Estimates, from a fitted model

Columns: ML-estimated forbidden gap [eV]; ML-estimated H_V [gigapascals]; ML-estimated formation enthalpy [eV/atom]; ML-estimated Debye temperature [kelvin]
SnYSe₄ | 1.1, 2.0, -1.09, 199
Na3Al3Si7S20 | 3.9, 3.6, -1.08, 305
HoHS | 2.6, 5.2, -1.71, 380
NaF₂ | 3.4, 0.9, -1.92, 332
Na2Al2SiSe6 | 3.3, 2.1, -1.08, 206
EuCsSiO₄ | 3.4, 6.6, -3.11, 307
AgGa₀.₅₂In₀.₄₈Te₂ [#122] | 1.1, 1.6, -0.31, 169
LiCl₀.₉Br₀.₁ | 8.5, 0.35, -2.09, 382
Sm₂Ni₀.₅Cu₀.₅O₄ | 1.9, 9, -2.99, 375